To the reader: each result here is what a machine-learned model estimates the named functional would give, not a calculation or measurement. Some random noise has been added.

For La-terminated La₂SiO₅(010) coated with In(101), with 1.08 ML of carbon at the boundary (remark: this method failed a lab check: a work of adhesion's change between two substrates), we find the ML-estimated r²SCAN+rVV10 work of separation (relaxed separated slabs minus the joined interface, per unit area, with the impurity on its preferred side) to be 0.5 J/m2.
We consider TiAl(101) in contact with TaN-terminated Ta₂N(112̄1) across an interface containing 4.9 atoms/nm² of oxygen (remark: this method has passed no lab check, and failed one on pairs that react), for which the ML-estimated r²SCAN+rVV10 relaxed film-substrate work of separation is about 2.6 J/m2.
According to ML-estimated DFT (r2SCAN), the work of adhesion (energy per area to part the interface into relaxed surfaces, leaving the impurity where the energy is lower) for Si-terminated CoSi(111) coated with Mo(110), with hydrogen at 1/4 monolayer coverage at the boundary (remark: not checked against measurements) equals 3.2 J/m2.
The relaxed adhesion energy (work per area to split the interface, minimized over which surface keeps the impurity) obtained with ML-estimated r²SCAN+rVV10 for the TiAl(101)/BeAl₂O₄(101) stack with an amount of nitrogen equivalent to 0.44 ML between the layers (remark: this method failed a lab check: a work of adhesion's change between two substrates) is 2.0 J/m2.
Here the film-substrate work of separation (including relaxation, with the impurity remaining on the surface where it is more stable) for an interface holding 5.7e14 titanium atoms per square centimetre between Pt(111) and SrF₂(110) (remark: not checked against measurements) is given by ML-estimated DFT (r2SCAN) as 1.2 J/m2.
Within ML-estimated DFT (r2SCAN), the relaxed work of separation for TiN(001) on Ta₂C(011̄1) with 3.8e14 atoms/cm² of sulfur trapped beneath the film (remark: not checked against measurements) comes to 0.38 J/m2.
The short answer is that the ML-estimated DFT (r2SCAN) relaxed work of adhesion for Sb(0001) on KCl(001) with hydrogen at 2.6 atoms per nm² trapped beneath the film (remark: not checked against measurements) is 0.1 J/m2.
With exchange and correlation described by ML-estimated r²SCAN+rVV10, the relaxed work of separation (cost per unit area of detaching the film, with the impurity on the more favourable face) for the interface between Ni(111) and VN(110) containing fluorine at a coverage of 1/3 ML (remark: this method has passed no lab check, and failed one on pairs that react) is 0.6 J/m2.
At the ML-estimated DFT (r2SCAN) level, the film-substrate work of separation (including relaxation, with the impurity remaining on the surface where it is more stable) for the Ni(111)/N-terminated Ta₂N(112̄1) stack with 1.2e15 aluminum atoms per square centimetre between the layers (remark: not checked against measurements) is 2.3 J/m2.
We report the ML-estimated r²SCAN+rVV10 relaxed work of separation (cost per unit area of detaching the film, with the impurity on the more favourable face) for a layer of NiAl(110) on a substrate of NiSi₂(110) with oxygen impurities at 3.9e14 cm⁻² sandwiched between them (remark: this method has passed no lab check, and failed one on pairs that react) as about 2.00 J/m2.
The ML-estimated DFT (r2SCAN) value of the film-substrate work of separation (including relaxation, with the impurity remaining on the surface where it is more stable) for a layer of W(110) on a substrate of YF₃(001) with 5.7 silicon atoms per square nanometre sandwiched between them (remark: not checked against measurements) is 0.2 J/m2.
Property: relaxed separation work (lower of the values for leaving the impurity on the film or on the substrate); system: a layer of Al(001) on a substrate of β-gallia-structured Ga₂O₃(010) with 2/3 ML of fluorine sandwiched between them (remark: not checked against measurements); ML-estimated DFT (r2SCAN) value: 2.01 J/m2.
